Output of a DFT surrogate (not calculations).

When a lithium-for-cadmium substitution in Ag2CdGeTeSe3 [Cm] is calculated with ML-r2SCAN+rVV10 with HSE06 band edges (remark: further charges may be stable), the E(0/-) - E_VBM is 0.1 eV.